# ML estimates for materials that may not exist (not calculations)

Crystal, Theory, d_min (film–substrate) [Å]
NbIr3 (111) deposited on cubic C (110), ML-r2SCAN+rVV10, 2.07
Nb3B4 (001) deposited on FeSe2 (101), ML-r2SCAN+rVV10, 2.43
Fm-3m PrH2(111) on C2/c Bi2Ti4O11(201), ML-r2SCAN+rVV10, 2.08
Ta2N (10-10) deposited on ZrIr3 (111), ML-r2SCAN+rVV10, 2.22
NbGe2 (0001) deposited on LaOF (001), ML-r2SCAN+rVV10, 2.07
Ta6S (001) deposited on Ba2In2O5 (100), ML-r2SCAN+rVV10, 1.89
LaCd (100) deposited on CrN (100), ML-r2SCAN+rVV10, 2.44
cubic HfO2 (111) deposited on K2Se (111), ML-r2SCAN+rVV10, 2.77
Cmcm TiSi2(001) on P4/nmm SrTiN2(001), ML-r2SCAN+rVV10, 1.83
InSb (110) deposited on cubic ZrO2 (110), ML-r2SCAN+rVV10, 2.09
"SiS2 (010) deposited on Si (110), fit 2", ML-r2SCAN+rVV10, 3.20
CaTiO3 (010) deposited on SrWO4 (001), ML-r2SCAN+rVV10, 2.15